Estimates from a network trained on simulations for real and hypothetical materials (not simulated directly):

## BCeIr₂Sn₆Y₂ (space group I4₁/amd, tetragonal)
ML-r²SCAN results
shear elastic modulus: 51 GPa

## NiFe₂O₄(100) [Imma] [spinel (110)]/SrBr₂(100) [P4/n]
ML-r2SCAN+rVV10 with HSE06 band edges results
valence band offset (NiFe₂O₄ relative to SrBr₂): 0.59 eV

## RuP₂(001) [Pnnm]/Cu₂O(111) [Pn3̄m] interface
ML-r2SCAN+rVV10 results
remark: this method failed a lab check
work of separation: 2.26 J m⁻²

## (010)-oriented ordered MgZr₀.₅Ti₀.₅GaSn₂ surface (space group Cmmm, orthorhombic)
ML-r²SCAN results
specific surface energy: 0.66 J m⁻²